Estimated by a model fitted to DFT

{"compound": "wurtzite GaN", "space_group": "P63mc", "system": "Li on Ga's site next to interstitial Cu", "method": "ML-estimated HSE06", "binding energy (positive if they attract) (Fermi level at the valence band's top) [eV]": 2.25}
{"compound": "tetragonal SrTiO3", "space_group": "I4/mcm", "system": "Sc on Sr's site next to Zr on Ti's site", "method": "estimated HSE06", "binding energy (positive if they attract) (Sc_Sr(0) + Zr_Ti(0) → Sc_Sr–Zr_Ti(0)) [eV]": -0.11}
{"compound": "m-hafnium oxide", "system": "K_Hf–V_Hf complex", "method": "ML-HSE06", "binding energy (positive if they attract) (K_Hf(0) + v_Hf(0) → K_Hf–v_Hf(0)) [eV]": 2.53}
{"compound": "α-quartz SiO2", "space_group": "P3221", "system": "Al on Si's site next to interstitial O", "method": "ML-estimated HSE06", "binding energy (positive if they attract) (Fermi level at the conduction band's bottom) [eV]": -1.47}
{"compound": "alpha-alumina", "system": "Ga_Al–Ni_Al complex", "method": "estimated HSE06", "remark": "shallow levels aren't counted", "transition level above valence band (-3/-4) [eV]": 8.1}
{"compound": "Si2N2O (disilicon dinitride oxide)", "space_group": "Cmc21", "system": "migration of the W interstitial, orthorhombic, +1 charge state", "method": "ML-estimated HSE06", "migration barrier [eV]": 0.85}
{"compound": "MgO (magnesium oxide)", "space_group": "Fm-3m", "system": "B_Mg–Cr_i complex", "method": "ML-predicted HSE06", "remark": "shallow levels aren't counted", "transition level above valence band (0/-1) [eV]": 5.83}
{"compound": "zinc-blende Si0.5Ge0.5", "system": "Au_Ge–P_Si complex, atomically ordered alloy", "method": "ML-predicted HSE06", "binding energy (positive if they attract) (Au_Ge(-2) + P_Si(+1) + e⁻ → Au_Ge–P_Si(-2)) [eV]": 1.13}
{"compound": "m-zirconia", "system": "Ag_Zr–Cu_i complex", "method": "ML-predicted HSE06", "binding energy (positive if they attract) (Ag_Zr(-1) + Cu_i(+2) → Ag_Zr–Cu_i(+1)) [eV]": 1.1}
{"compound": "ZnTe (zinc telluride)", "space_group": "F-43m", "system": "V_Zn-mediated Ge_Zn diffusion, zinc-blende, neutral", "method": "estimated r2SCAN", "migration barrier [eV]": 1.69}
{"compound": "diamond-cubic Ge", "space_group": "Fd-3m", "system": "Te on Ge's site next to interstitial C", "method": "estimated HSE06", "binding energy (positive if they attract) (Te_Ge(+2) + C_i(0) → Te_Ge–C_i(+2)) [eV]": 0.46}
{"compound": "wurtzite zinc oxide", "space_group": "P63mc", "system": "F_i–Ni_i complex", "method": "ML-predicted HSE06", "binding energy (positive if they attract) (F_i(-1) + Ni_i(+2) → F_i–Ni_i(+1)) [eV]": 1.32}
{"compound": "diamond cubic silicon", "system": "Bi_Si–Fe_i complex", "method": "ML-HSE06", "binding energy (positive if they attract) (between neutral defects) [eV]": 0.09}
{"compound": "wurtzite AlN", "space_group": "P63mc", "system": "W on Al's site next to interstitial N", "method": "estimated HSE06", "remark": "shallow levels aren't counted", "transition level above valence band (-2/-3) [eV]": 5.5}
{"compound": "rutile germanium dioxide", "system": "Ca_Ge–Zn_Ge complex", "method": "ML-estimated HSE06", "remark": "shallow levels aren't counted", "transition level above valence band (-2/-3) [eV]": 1.99}
{"compound": "cubic gallium arsenide", "system": "P_Ga–Si_Ga complex", "method": "ML-estimated HSE06", "binding energy (positive if they attract) (Fermi level at the conduction band's bottom) [eV]": 0.19}